Surrogate-model predictions for known or invented materials

Q: What does ML-HSE06 give for a germanium antisite on the arsenic site in MgGeAs$_2$ in I$\bar{4}$2d, tetragonal (remark: further charges may be stable)?
A: The (−/0) level relative to the valence band maximum is 0.65 eV.

Task: estimate the ML-r2SCAN with HSE06 band edges result for the sulfur vacancy in Cu$_2$MgSiSe$_2$S$_2$ in Fmm2, orthorhombic (remark: further charges may be stable).
Answer: (−/0) level relative to the valence band maximum 1.86 eV

Q: What does ML-HSE06 give for nitrogen replacing oxygen in Ba$_4$AgAuO$_6$ in Cmcm, orthorhombic (remark: further charges may be stable)?
A: The (−/0) level relative to the valence band maximum is 1.47 eV.

Q: What does ML-HSE06 give for Gd vacancy in C9H14GdN3O10 in P-1 (remark: further charges may be stable)?
A: The (−/0) level relative to the valence band maximum is 1.63 eV.

Task: estimate the ML-HSE06 result for Mn on Te's site in Ag6W3O8(TeO3)4 in C2/c (remark: further charges may be stable).
Answer: (−/0) level relative to the valence band maximum 1.26 eV

Task: estimate the ML-DD-RSH-CAM result for lithium replacing zinc in ZnGaAsS in R3m, rhombohedral (remark: further charges may be stable).
Answer: (−/0) level relative to the valence band maximum 0.04 eV

Task: estimate the ML-r2SCAN with HSE06 band edges result for nitrogen replacing tellurium in Sr$_3$TeO$_6$ in P2$_1$/c, monoclinic (remark: further charges may be stable).
Answer: (−/0) level relative to the valence band maximum 2.07 eV

Task: estimate the ML-DD-RSH-CAM result for interstitial H in Tl8USe6 in P1 (remark: further charges may be stable).
Answer: (−/0) level relative to the valence band maximum 1.17 eV

Q: What does ML-DD-RSH-CAM give for Co on O's site in AgGeSbO5 in C2/c (remark: further charges may be stable)?
A: The (−/0) level relative to the valence band maximum is 2.90 eV.

Q: What does ML-r2SCAN with HSE06 band edges give for selenium replacing bromine in LiAuBr$_4$ in I4/mcm, tetragonal (remark: further charges may be stable)?
A: The (−/0) level relative to the valence band maximum is 1.67 eV.

Task: estimate the ML-DD-RSH-CAM result for silicon replacing aluminum in huntite-type HoAl$_3$(BO$_3$)$_4$ (remark: further charges may be stable; 4f levels left out).
Answer: (−/0) level relative to the valence band maximum 8.32 eV

Q: What does ML-DD-RSH-CAM give for aluminum replacing zirconium in Sr$_6$CaZr(BO$_3$)$_6$ in R$\bar{3}$, rhombohedral (remark: further charges may be stable)?
A: The (−/0) level relative to the valence band maximum is 2.21 eV.

Q: What does ML-r2SCAN with HSE06 band edges give for magnesium replacing gallium in Cu$_3$GaAl$_2$Se$_6$ in C2, monoclinic (remark: further charges may be stable)?
A: The (−/0) level relative to the valence band maximum is 0.07 eV.

Task: estimate the ML-r2SCAN+rVV10 with HSE06 band edges result for nitrogen replacing sulfur in CuGaS$_2$ in Pca2$_1$, orthorhombic (remark: further charges may be stable).
Answer: (−/0) level relative to the valence band maximum 0.52 eV

Q: What does ML-r2SCAN with HSE06 band edges give for carbon replacing oxygen in W$_2$Si$_3$O$_{12}$ in P321, trigonal (remark: further charges may be stable)?
A: The (−/0) level relative to the valence band maximum is 3.21 eV.

Task: estimate the ML-r2SCAN with HSE06 band edges result for fluorine replacing sulfur in Ag$_2$MgSnS$_4$ in I$\bar{4}$, tetragonal (remark: further charges may be stable).
Answer: (−/0) level relative to the valence band maximum 1.29 eV